Formula, Space group, Functional, Reflectance (450 nm) [%]
Zr2NiAs2, P63/mmc, ML-r2SCAN, 45.8